| compound | space group | system | method | heat of solution with respect to the pure elemental solute [eV] |
|---|---|---|---|---|
| elemental chromium | Im3̄m | single platinum impurity atom | ML-r²SCAN | -0.20 |